crystal; space group; method; remark; predicted band gap [eV]
orthorhombic LaFeB4; No. 55; ML-HSE06 hybrid DFT; -; 0.00
DyAlO3; Pnma; ML-HSE06 hybrid DFT; 4f levels left out; 7.50
orthorhombic Cs2BaLi6Th2Te9; No. 29; ML-DD-r2SCANH with spin-orbit coupling; -; 2.16
triclinic Ag2Ta2Se5; No. 2; ML-HSE06 hybrid DFT; -; 0.00
orthorhombic Sr2HgF6; No. 71; ML-evGW0; -; 7.38
tetragonal CuGa2VN4; No. 121; ML-HSE06 hybrid DFT; -; 1.79
tetragonal B2Th3O9; No. 119; ML-HSE06 hybrid DFT; -; 5.86
La21Y7Sc3InO48; P-1; ML-HSE06 hybrid DFT; -; 5.42
triclinic RbCaFeF6; No. 1; ML-HSE06 hybrid DFT; -; 5.18
trigonal Ba3CdTa2O9; No. 164; ML-HSE06 hybrid DFT; -; 5.16
monoclinic CdH2S2O8; No. 14; ML-HSE06 hybrid DFT; -; 6.44
rhombohedral Tl2YScTe4; No. 166; ML-HSE06 hybrid DFT; -; 0.74